Surrogate-model predictions (not first-principles results)

When glassy SiO2-Al2O3-Y2O3 (molar ratio 63.9:25.9:10.2) is calculated with ML-r2SCAN with HSE06's shift (remark: a learned potential made the glass; this method failed a lab check), the predicted Tauc gap energy ET is 6.45 eV.
We ran ML-r2SCAN meta-GGA on K2Zn2B2TeO10 [Cmce] (at 300 K) and found that its κL (isotopically pure) is 1.65 W/m-K.
When glassy HfO2-La2O3-SiO2 (molar ratio 69:19:11.9) is calculated with ML-r2SCAN+rVV10 (remark: a learned potential made the glass), the formation energy is -3.70 eV atom⁻¹.
When Au4Pd3CuNa3F22 [I-42d, no. 122] is calculated with ML-r2SCAN meta-GGA, the effective mass of a hole (m*h) is 19.6 m₀.
When Bi2Ge2O7 [P2_1/c, no. 14] is calculated with ML-r2SCAN meta-GGA, the formation energy per atom is -1.56 eV atom⁻¹.
We ran ML-r2SCAN meta-GGA on In and Pt on each other's sites in Ca3PtIn5 [P-62m] (charge: 0) and found that its formation energy of a close antisite pair is 0.69 eV.
When Cd2ScSbO6 [R3] (at 300 K) is calculated with ML-r2SCAN meta-GGA, the κL (isotopically pure) is 5.5 W/m-K.
We ran ML-HSE06 with spin–orbit coupling on the junction between Al0.3125Ga0.6875As and Al0.4375Ga0.5625As, (001) orientation, at the in-plane lattice constant of GaAs (remark: this method failed a lab check) and found that its valence band lineup (Al0.3125Ga0.6875As measured from Al0.4375Ga0.5625As) is 0.08 eV.
We ran ML-r2SCAN+rVV10 on C22H4F8O2 [P-1, no. 2] and found that its effective mass of a hole (m*h) is 5.5 m₀.
When a CHKFe2(010) slab [P2_12_12_1, no. 19] is calculated with ML-r2SCAN+rVV10, the surface energy per unit area is 0.64 J/m^2.
We ran ML-r2SCAN meta-GGA on ZrRh4Al5 [P4/mmm] and found that its bulk modulus B is 179 GPa.
We ran ML-HSE06 hybrid DFT on glassy Si0.71Al0.25Y0.04O1.42N0.29 (remark: a learned potential made the glass) and found that its predicted band gap (tail states included) is 4.92 eV.
When the (010) surface of Na2BeSe2 [Ibam] (from the bulk band edges) is calculated with ML-HSE06 hybrid DFT, the ionization potential (IP) is 4.99 eV.
We ran ML-DFT (PBEsol) on a Sn4La5(100) slab [Pnma, no. 62] and found that its E_vac − EF is 2.82 eV.
When Nd2PbBC2O [Cmcm, no. 63] is calculated with ML-r2SCAN meta-GGA, the bulk modulus B is 97 GPa.
We ran ML-r2SCAN with HSE06 band edges on a Sr-on-Bi antisite in Bi2SrO4 [Cmcm, no. 63] (remark: further charges may be stable) and found that its transition level ε(0/−) measured from the VBM is 0.26 eV.
We ran ML-r2SCAN+rVV10 on a bilayer of YCl3 (remark: this method failed a lab check) and found that its work of separation W_sep is 0.149 J/m^2.
When LiInMo2O8 (lithium indium double molybdate) [C2/c, no. 15] is calculated with ML-r2SCAN meta-GGA, the static dielectric constant ε0 is 15.9.
When PdCu2NaBr8 [Pmmm, no. 47] is calculated with ML-r2SCAN+rVV10, the predicted bandgap energy is 0.00 eV.
We ran ML-r2SCAN meta-GGA on crystalline Zr3AlC4 on amorphous HfSiO4 with 4.5 O/nm² between them (remark: a learned potential made the glass) and found that its work of adhesion Wad for rigid separation is 2.05 J/m^2.
We ran ML-r2SCAN+rVV10 with HSE06 band edges on the trigonal SiO2(01-11)/orthorhombic Sb2Se3(100) heterointerface and found that its valence band lineup (SiO2 measured from Sb2Se3) is -3.34 eV.
We ran ML-r2SCAN with HSE06 band edges on a Hf atom occupying a Si lattice site in ordered Mg0.5Hg0.5SiP2 [I-4, no. 82] (remark: further charges may be stable) and found that its transition level ε(0/−) measured from the VBM is 2.17 eV.
When a-Al2O3 with a crystalline Nb3HfC4 overlayer, with 2 O/nm² at the interface is calculated with ML-r2SCAN meta-GGA (remark: a learned potential made the glass; this method failed a lab check), the metal gate effective work function is 5.01 eV.
When the cubic ScPtSb(110)/tetragonal BaTiO3(100) interface is calculated with ML-r2SCAN+rVV10 (remark: this method failed a lab check), the W_sep is 1.41 J/m^2.